Surrogate-model predictions

At the estimated r²SCAN+rVV10 level, MoB(001) [I4₁/amd] grown on Co₂B(211) [I4/mcm] shows a work of separation of 4.95 J/m².